- Zn₃Ga (Pm3̄m, no. 221), (211) slab: ML-r2SCAN γ_surf 0.61 J m-2
- Pd₂B on AlAs(001): ML-r2SCAN with HSE06 band edges (remark: this method failed a lab check) Schottky barrier Φ_n 0.95 eV
- R3c Ag3AsS3(11-20) on C2/c YNbO4(010): ML-r2SCAN+rVV10 with HSE06 band edges valence band step from the substrate to the film 3.26 eV
- a-(Sc₂O₃)₀.₅₆₂(ZrO₂)₀.₄₃₈: ML-r2SCAN (remark: a learned potential made the glass) zero-frequency dielectric constant 21.8
- Ba₅SrAs₄ (C2/m, no. 12): ML-r2SCAN+rVV10 ΔH_f -1.25 eV atom⁻¹
- amorphous Y59Se41 oxynitride with 36% N: ML-HSE06 (remark: a learned potential made the glass) estimated gap with tail states 3.45 eV
- MgAlTe₄IrPt₂ (Amm2, no. 38): ML-r2SCAN ΔH_f -0.52 eV atom⁻¹
- Fm-3m LaMg3(110) on F-43m ZnS(111)B, fit 3: ML-r2SCAN+rVV10 with HSE06 band edges (remark: this method failed a lab check) Schottky barrier Φ_n 1.21 eV
- monolayer HfS₂ supported on Sb(011̄2): ML-r2SCAN+rVV10 unrelaxed work of separation W_sep 0.34 J m-2
- a-Ga₁₆Te₈₄ (at.%): ML-r2SCAN+D3 (remark: a learned potential made the glass) formation energy -0.03 eV atom⁻¹
- Zr₅Pb₃ on InP(110): ML-r2SCAN interface energy per unit area -0.77 J m-2
- NbPtSi on Si(111): ML-r2SCAN with HSE06 band edges (remark: this method failed a lab check) Schottky barrier Φ_n 0.58 eV